Estimated by a model fitted to DFT

{"compound": "quartz-type GeO2", "system": "Ti-on-Ge substitution directly beside Hf on the Ge sublattice", "method": "ML-estimated HSE06", "remark": "shallow levels aren't counted", "charge transition level (+1/0) below the conduction band minimum [eV]": 4.88}
{"compound": "wurtzite ZnO", "system": "nearest-neighbour configuration of substitutional Sc on the Zn site and substitutional N on the O site", "method": "ML-HSE06", "remark": "shallow levels aren't counted", "energy of the +1/0 transition below the conduction band bottom [eV]": 1.83}